Estimates for ideal, clean interfaces

LuPO4(110) with a HfH2(101) overlayer | surrogate r2SCAN+rVV10 (remark: this method failed a lab check: work of separation) | work of separation 1.09 J/m²
C2/m TaTe2(20-1) on I4/mmm TiAl3(001) | surrogate r2SCAN+rVV10 | work of separation 1.28 J/m²
Ni3Si(110) with a Ta5Si3(110) overlayer | surrogate r2SCAN+rVV10 | work of separation 5.47 J/m²
P-62m Pd2Si(0001) on P6222 TaGe2(0001) | surrogate r2SCAN+rVV10 | work of separation 2.9 J/m²